ZrO2(110) (Fm-3m)/InSb(110) (F-43m) heterojunction by ML-r²SCAN+rVV10 with HSE06 band edges => valence band step from the substrate to the film -3.4 eV
YBeTaO5 (space group C2/c), neutral Be vacancy, Be-rich by ML-r²SCAN => E_f 8.2 eV
Ta(110) on YF3(001) (β-YF3 structure) by ML-r²SCAN+rVV10 with HSE06 band edges => electron injection barrier 3.5 eV
Mg2OCN2 (space group No. 166) by ML-r²SCAN => hole effective mass mh* 1.9 m₀
CdBr homobilayer by ML-r²SCAN+rVV10 (remark: this method failed a lab check) => work of adhesion (Wad) 0.21 J/m2
β-In0.25Ga1.75O3/β-Al0.25In0.25Ga1.5O3 on β-Al0.5Ga1.5O3(001) by an ML model of a dielectric-dependent hybrid + SOC (remark: this method failed a lab check) => valence band step from the second layer to the first layer 0.0 eV
CuFeNd4Se2O16 (space group No. 65), at 300 K by ML-r²SCAN+U => monoisotopic lattice thermal conductivity 5 W/m-K
amorphous Ta0.65Al0.35Ox by ML-r²SCAN+rVV10 (remark: a learned potential made the glass) => energy of formation -3.1 eV/atom
c-BN(110) contacted by Zr2Ag by ML-r²SCAN with HSE06 band edges (remark: this method failed a lab check) => electron injection barrier 3.2 eV
scolecite (CaAl2Si3O10·3H2O) by ML-r²SCAN => high-frequency dielectric constant ε∞ (r2SCAN) 2.4
MoAlO3 (010) surface (space group No. 65) by ML-r²SCAN+U+rVV10 => surface energy γ 1.5 J/m2
GaPdSc (space group No. 62), neutral V_Pd defect, Pd-rich by ML-r²SCAN => E_f 2.3 eV
In(101) coating on LiCl(001) by ML-r²SCAN+rVV10 with HSE06 band edges => electron injection barrier 3.6 eV
Pd(111)/1L-antimonene junction by ML-r²SCAN+rVV10 with HSE06 band edges (remark: this method failed a lab check) => electron injection barrier 1.0 eV
Si(110) contacted by BaGe6, with segregated Pt by ML-r²SCAN with HSE06 band edges (remark: this method failed a lab check) => electron injection barrier 0.7 eV
amorphous Ga69Al31 oxide by ML-r²SCAN (remark: a learned potential made the glass) => low-frequency dielectric constant 10
amorphous Fe–Ta–Zr (55 at.% Fe, 24 at.% Ta and 21 at.% Zr) by ML-r²SCAN (remark: a learned potential made the glass; the modulus is about 15% above a fully relaxed glass's) => modulus of elasticity 113 GPa
Zr in the Al matrix (T = 500 K) by ML-r²SCAN => Gibbs energy of GB segregation -0.5 eV
amorphous Fe–Ni–Zr–B (42 at.% Fe, 22 at.% Ni, 11 at.% Zr and 25 at.% B) by ML-r²SCAN (remark: a learned potential made the glass; the modulus is about 15% above a fully relaxed glass's) => modulus of elasticity 159 GPa
IrCuLaO6 (space group No. 15) by ML-r²SCAN+U and HSE06 => ε∞ 6.9
molybdenum, dilute Si solute by ML-r²SCAN => solution energy relative to the elemental solute -0.5 eV
Mg3WN4 (space group P63mc), (10-10) surface by ML-r²SCAN => ionisation energy 5.0 eV
AgSmC2O6 (0001) surface (space group No. 148) by ML-r²SCAN+rVV10 (remark: 4f levels left out) => ionisation energy 5.7 eV
amorphous Sn0.64In0.24Al0.12Ox by ML-r²SCAN+rVV10 (remark: a learned potential made the glass) => modulus of elasticity 127 GPa
CuNi2Y5 (space group No. 140) by ML-r²SCAN => bulk modulus K 62 GPa
BaMg3C4O12 (space group No. 155), at 300 K by ML-r²SCAN => monoisotopic lattice thermal conductivity 2.6 W/m-K
Tl(0001) coating on Sn-terminated CaSnO3(010) by ML-r²SCAN+rVV10 with HSE06 band edges => electron injection barrier 1.1 eV
FeCr2V (space group No. 131) by ML-r²SCAN => unscreened plasma frequency 3.0 eV
Zn2Be3Te2O11 (space group No. 82) by ML-r²SCAN+rVV10, quasi-harmonic to first order => mean linear thermal expansion coefficient at 300 K from r2SCAN 4 ppm/K
amorphous Ge–Te–Se (11 at.% Ge, 18 at.% Te and 71 at.% Se) by ML-r²SCAN (remark: a learned potential made the glass) => low-frequency dielectric constant 12
ZrCoNiAl (space group F-43m), (311) surface by an ML model of the study of adsorption in HSE06 (starting from r²SCAN's structures) => E_ads of CO (HSE06) -2.5 eV
Au3Ta/amorphous SiO2 interface by ML-r²SCAN (remark: a learned potential made the glass) => work of adhesion Wad for rigid separation 0.1 J/m2